Machine-learning estimates, not calculations

Within estimated r2SCAN+rVV10, a Hf(10-10)/RbTmS2(10-14) junction (remark: this method failed a lab check: work of separation) is found to have an interface separation energy of 1.61 J/m2. Within estimated r2SCAN+rVV10, P63/mmc Be(0001) on Pnma GaO2H(100) (remark: this method failed a lab check: work of separation) is found to have an interface separation energy of 0.45 J/m2.